Ga4PtIrY2 (Amm2) by ML-r2SCAN → bulk elastic modulus 114 GPa
Y4Si3 (I-43d) by ML-r²SCAN+rVV10 → bulk elastic modulus 73 GPa
PaAcPb2Se6 (R3) by ML-r²SCAN+rVV10 → bulk elastic modulus 44 GPa
Ni3ReTe3O3 (P-6m2) by ML-r²SCAN+rVV10 → bulk elastic modulus 79 GPa
C12H6N2O4Pb (Pmn21) by ML-r²SCAN+rVV10 → bulk elastic modulus 23 GPa
IrPr2YO6 (P21/c) by ML-r2SCAN → bulk elastic modulus 170 GPa
AgPuO4 (Cmmm) by ML-r2SCAN → bulk elastic modulus 100 GPa
PbPdFeTi2Sb (P3m1) by ML-PBEsol → bulk elastic modulus 132 GPa